These calculated values have been blurred a little, so none is exact

- alpha-Al2O3 [R-3c], Y on Al's site next to Zn on Al's site: approximate HSE06 acceptor ionization energy (0/-1) 1.35 eV